Surrogate-model predictions for possibly hypothetical materials (not first-principles results).

We ran ML-r2SCAN meta-GGA on La5Pd5Rh2 [F-43m] and found that its imaginary dielectric function ε_2 (interband only) at 2 eV is 20.

We ran ML-r2SCAN meta-GGA on CuGa3Ta2 [P4/mmm] and found that its imaginary dielectric function ε_2 (interband only) at 2 eV is 23.

We ran ML-r2SCAN meta-GGA on Ta2VAl [Ama2] and found that its imaginary dielectric function ε_2 (interband only) at 2 eV is 27.

When Sr2AuWSi2 [P-4m2] is calculated with ML-r2SCAN meta-GGA, the imaginary dielectric function ε_2 (interband only) at 2 eV is 13.

We ran ML-r²SCAN+U on Ba2SnAsO6 [Fm-3m] and found that its imaginary dielectric function ε_2 (interband only) at 2 eV is 0.9.

When TbAu2Al2 [P4/nmm] is calculated with ML-r2SCAN meta-GGA, the imaginary dielectric function ε_2 (interband only) at 2 eV is 11.

We ran ML-r2SCAN meta-GGA on LuPdGa [Pnma] and found that its imaginary dielectric function ε_2 (interband only) at 2 eV is 13.

When CrMnInC [P63mc] is calculated with ML-r2SCAN meta-GGA, the imaginary dielectric function ε_2 (interband only) at 2 eV is 23.